Rough figures, taken from calculations and perturbed at random

The first-neighbour pair formed by one Y atom in place of a host Hf atom and Zr substituting for Hf in HfO2 [Pca21] was studied in approximate HSE06, where its binding energy (positive if they attract) (Y_Hf(-1) + Zr_Hf(0) → Y_Hf–Zr_Hf(-1)) equals 0.21 eV.
Within approximate HSE06, a V_O vacancy beside an indium atom occupying a gallium site in β-Ga2O3 is found to have a fixed-charge binding energy (q = +2) of 0.35 eV.
As_int, q = +5 in cubic BN was studied in approximate r2SCAN (remark: In r2SCAN a form with the displaced host atom further from the guest, or the host further rearranged, lies up to 1.0 eV below the lowest compact form), where its energy barrier for diffusion (excluding formation) (in all three dimensions) equals 7.23 eV.
Within approximate HSE06, a complex of an As_Si substitution and a vacant silicon site in α-quartz SiO2 (remark: As_Si–v_Si(-3) may not be converged; the host may rearrange around v_Si(-2)) is found to have a binding energy (positive if they attract) (As_Si(-1) + v_Si(-2) → As_Si–v_Si(-3)) of 1.86 eV.
Within approximate HSE06, substitutional fluorine on the oxygen sublattice next to zirconium on the aluminum site in α-Al2O3 is found to have a (-1/-2) level measured from the valence band maximum of 7.28 eV.
A vacant Ga site beside Ge substituting for Ga in wurtzite GaN was studied in approximate HSE06, where its stabilization energy of the pair in Ge_Ga(+1) + v_Ga(0) → Ge_Ga–v_Ga(+1) equals 0.29 eV.
Si on Al's site next to Zn on Al's site in wurtzite AlN [P63mc] was studied in approximate HSE06, where its binding energy in the neutral charge state equals 5.23 eV.
Within approximate r2SCAN, Pt migration by the interstitial mechanism in SiC [F-43m] (3C, charge +2) is found to have a migration barrier (in all three dimensions) of 2.22 eV.
A H interstitial beside Ge on the La site in A-type La2O3 was studied in approximate HSE06 (remark: the host may rearrange around Ge_La–H_i(0)), where its transition level above valence band (+2/0) equals 3.16 eV.
Cd replacing a Ga atom paired with a Si_Ga substitution in zinc-blende GaP [F-43m] was studied in approximate HSE06, where its binding energy (positive if they attract) (Cd_Ga(-1) + Si_Ga(+1) → Cd_Ga–Si_Ga(0)) equals 0.68 eV.
Within approximate HSE06, the N_O substitutional defect adjacent to Al occupying one Si site in zircon, ZrSiO4 (remark: Al_Si–N_O(+6) has rearranged away from the named sites; Al_Si–N_O(+6) may not be converged; Al_Si–N_O(+4) has rearranged away from the named sites) is found to have a E(+6/+4) − E_VBM of 1.35 eV.
Within approximate HSE06, Si on the C site beside substitutional Si on the C sublattice in diamond is found to have a binding energy (Fermi level at the valence band's top) of -2.66 eV.
B_int(+1) in silicon was studied in approximate r2SCAN, where its activation energy for migration (in all three dimensions) equals 1.06 eV.
Within approximate HSE06, interstitial Sn with charge +2 in crystalline InGaZnO4, with Ga and Zn ordered in rows (remark: r2SCAN's barrier changed by -0.48 eV from the smaller supercell to the larger, so it may not be converged in the cell's size; In r2SCAN a form with the displaced host atom further from the guest, or the host further rearranged, lies up to 0.3 eV below the lowest compact form) is found to have an energy barrier for diffusion (excluding formation) (along [0 1 0]) of 1.03 eV.
Within approximate HSE06, La on Zr's site next to Mg on Zr's site in baddeleyite (ZrO2) (remark: the host may rearrange around La_Zr–Mg_Zr(0)) is found to have a binding energy for all-neutral constituents of 0.95 eV.
Ru atom at an interstitial site in charge state +1 in CaF2 [Fm-3m] (fluorite-type, unpaired electrons: 3) was studied in approximate r2SCAN (remark: 1 of the search's elastic bands or relaxations gave no result, which could hide a lower path; r2SCAN's barrier changed by -0.36 eV from the smaller supercell to the larger, so it may not be converged in the cell's size), where its energy barrier for diffusion (excluding formation) (in all three dimensions) equals 2.43 eV.
Within approximate r2SCAN, interstitial S diffusion in Si3N4 [P63/m] (β-phase, charge -2) is found to have a rate-limiting migration barrier (along [0 0 1]) of 0.06 eV.
Br on interstitial sites in charge state +1 in In2O3 (bixbyite) was studied in approximate r2SCAN, where its migration enthalpy (in all three dimensions) equals 1.49 eV.
Interstitial Ge atoms with charge +2 in ZnS [F-43m] (zinc-blende) was studied in approximate r2SCAN (remark: The lowest form's or the saddle's largest moves, in the smaller cell and then in HSE06, add up to over 0.8 Å, so HSE06's value is less sure), where its long-range migration barrier (in all three dimensions) equals 0.59 eV.
Within approximate HSE06, an O vacancy beside Al in place of one Si atom in hafnon, HfSiO4 is found to have an energy released by the reaction Al_Si(-1) + v_O(-1) → Al_Si–v_O(-2) of -0.59 eV.
Within approximate r2SCAN, the Ti_Au-V_Au pair in Au [Fm-3m] (fcc) is found to have a rate-limiting migration barrier (in all three dimensions) of 0.94 eV.